Machine-learning estimates, not calculations

1. hafnium carbide (100) (Fm-3m)/calcium iodide (0001) (P-3m1) interface: ML-estimated r²SCAN+rVV10 (remark: this method failed a lab check: work of separation) work of separation per unit area 0.25 J m⁻²
2. P6/mmm ThIr5(0001) on P63/mmc Hf(0001): ML-estimated r²SCAN+rVV10 work of separation per unit area 7.05 J m⁻²